Machine-learning estimates, not calculations

estimated r²SCAN+rVV10 predicts that Im-3m Ta(110) on I41/amd HfSiO4(110) (remark: this method failed a lab check: work of separation) has a work of separation of 1.88 J/m².